Within ML-r2SCAN, Ca2O4Ti (Imma, orthorhombic) is found to have a lattice contribution to the permittivity ε_latt of 26.7.
Cs5Te3 (I4/m) was studied in ML-r2SCAN and r2SCAN+rVV10, where its lattice contribution to the permittivity ε_latt equals 3.67.
Within ML-r2SCAN+U and HSE06, La2SnVO6 (P21/c) is found to have a lattice contribution to the permittivity ε_latt of 15.0.
CoO6SbSn (P-31c, trigonal) was studied in ML-r2SCAN+U and HSE06, where its lattice contribution to the permittivity ε_latt equals 9.4.
Within ML-r2SCAN, La5NO2Se4 (C2/m, monoclinic) is found to have a lattice contribution to the permittivity ε_latt of 14.6.
Within ML-r2SCAN, BiNdO6Sr2 (P2_1/c, monoclinic) is found to have a lattice contribution to the permittivity ε_latt of 15.3.
BaCdF6Ni (P-31c, trigonal) was studied in ML-r2SCAN+U and HSE06, where its lattice contribution to the permittivity ε_latt equals 5.0.
Within ML-r2SCAN, Zn2GeS4 (Pmn21) is found to have a lattice contribution to the permittivity ε_latt of 2.99.
AgSe3SrY (P-43m, cubic) was studied in ML-r2SCAN, where its lattice contribution to the permittivity ε_latt equals 11.0.
Within ML-r2SCAN, AgB8F5Mg3O13 (R3c, rhombohedral) is found to have a lattice contribution to the permittivity ε_latt of 3.26.
monoclinic neodymium niobate was studied in ML-r2SCAN, where its lattice contribution to the permittivity ε_latt equals 15.4.
Within ML-r2SCAN and r2SCAN+rVV10, cadmium telluride (CdTe) (F-43m, cubic) is found to have a lattice contribution to the permittivity ε_latt of 3.02.
Within ML-r2SCAN and r2SCAN+rVV10, AlBiSe3 (P2_1/m, monoclinic) is found to have a lattice contribution to the permittivity ε_latt of 12.2.
Ba4Cu2GeS3O5 (I4/mmm) was studied in ML-r2SCAN, where its lattice contribution to the permittivity ε_latt equals 11.6.
AgAlSnTe4 (I-4, tetragonal) was studied in ML-r2SCAN and r2SCAN+rVV10, where its lattice contribution to the permittivity ε_latt equals 2.32.
CaAg2ZnF8 (P-1) was studied in ML-r2SCAN and HSE06, where its lattice contribution to the permittivity ε_latt equals 4.8.
Within ML-r2SCAN and r2SCAN+rVV10, CsS2Sc (P3_121, trigonal) is found to have a lattice contribution to the permittivity ε_latt of 4.14.
Within ML-r2SCAN, HgNi2O6U (P1, triclinic) is found to have a lattice contribution to the permittivity ε_latt of 9.4.
BiHfPt2ScSn (C2, monoclinic) was studied in ML-r2SCAN and HSE06, where its lattice contribution to the permittivity ε_latt equals 3.86.
Ba3La2O6 (I4/mmm, tetragonal) was studied in ML-r2SCAN, where its lattice contribution to the permittivity ε_latt equals 35.8.
Within ML-r2SCAN and r2SCAN+rVV10, CsSbSnTe3 (P3m1, trigonal) is found to have a lattice contribution to the permittivity ε_latt of 60.
BaSrCa2MgMnSb4 (P-1) was studied in ML-r2SCAN and r2SCAN+rVV10, where its lattice contribution to the permittivity ε_latt equals 7.4.
Al4HgP4Se (R3m, rhombohedral) was studied in ML-r2SCAN, where its lattice contribution to the permittivity ε_latt equals 3.60.
CaSe (P63mc) was studied in ML-r2SCAN and r2SCAN+rVV10, where its lattice contribution to the permittivity ε_latt equals 2.95.